# Machine-learning estimates for materials that may not exist (not simulated directly)

When Ca$_{4}$Nb$_{2}$Ge$_{5}$Rh$_{7}$ (R3m, no. 160) is calculated with ML-r²SCAN, the C$_{13}$ is 87 GPa.
We ran ML-r²SCAN on PdIr$_{5}$Ni$_{2}$ (I4/mmm, no. 139) and found that its C$_{13}$ is 224 GPa.
When AlZn2Ga4NiAu (P3m1) is calculated with ML-r²SCAN, the C$_{13}$ is 67 GPa.
We ran ML-r²SCAN on Al$_{3}$Sn$_{2}$NiZrGa$_{2}$ (Amm2, no. 38) and found that its C$_{13}$ is 64 GPa.
We ran ML-r²SCAN+U on CaSbO$_{3}$ (P4/mbm, no. 127) and found that its C$_{13}$ is 77 GPa.
We ran ML-r²SCAN on InCuSc$_{6}$ (P4/mmm, no. 123) and found that its C$_{13}$ is 49 GPa.
We ran ML-r²SCAN on ErCu2Ge6Mo (P4/mmm) and found that its C$_{13}$ is 76 GPa.
When Ti3Zr2Pd (Cmmm) is calculated with ML-r²SCAN, the C$_{13}$ is 94 GPa.
When La2MgAu3Ge4 (P-4m2) is calculated with ML-r²SCAN, the C$_{13}$ is 74 GPa.
We ran ML-r²SCAN on Fe$_{3}$Sb$_{2}$Pt$_{4}$ (P2$_{1}$/c, no. 14) and found that its C$_{13}$ is 115 GPa.
When Al$_{2}$KSbO$_{6}$ (P1, no. 1) is calculated with ML-r²SCAN, the C$_{13}$ is 32 GPa.
When ErP$_{3}$O$_{9}$ (P2$_{1}$/c, no. 14) is calculated with ML-r²SCAN+rVV10, the C$_{13}$ is 33 GPa.
We ran ML-r²SCAN on Ca2CoNi3As4 (P-4m2) and found that its C$_{13}$ is 82 GPa.
When Si$_{2}$RhCo (I4/mmm, no. 139) is calculated with ML-r²SCAN, the C$_{13}$ is 168 GPa.
When PbPd$_{2}$Br$_{8}$ (C2/m, no. 12) is calculated with ML-r²SCAN+U, the C$_{13}$ is 10 GPa.
We ran ML-r²SCAN on IrRh$_{2}$Fe$_{5}$ (I4/mmm, no. 139) and found that its C$_{13}$ is 172 GPa.
When SnInN$_{2}$ (Pmmn, no. 59) is calculated with ML-r²SCAN, the C$_{13}$ is 85 GPa.
When Zn$_{4}$Sc$_{4}$Sn$_{3}$ (Immm, no. 71) is calculated with ML-r²SCAN, the C$_{13}$ is 44 GPa.
We ran ML-r²SCAN on Cu3P (P42/n) and found that its C$_{13}$ is 107 GPa.
We ran ML-r²SCAN on NbRh5Zn4 (P4/mmm) and found that its C$_{13}$ is 170 GPa.
We ran ML-r²SCAN on Nb$_{3}$Zr$_{4}$Ti (Pmmm, no. 47) and found that its C$_{13}$ is 93 GPa.
We ran ML-r²SCAN+rVV10 on C$_{8}$H$_{10}$N$_{2}$O$_{3}$ (Cc, no. 9) and found that its C$_{13}$ is 10 GPa.
We ran ML-r²SCAN on MgAg$_{3}$Y$_{4}$ (P4/mmm, no. 123) and found that its C$_{13}$ is 51 GPa.
We ran ML-r²SCAN+rVV10 on BSe (R-3m) and found that its C$_{13}$ is 6 GPa.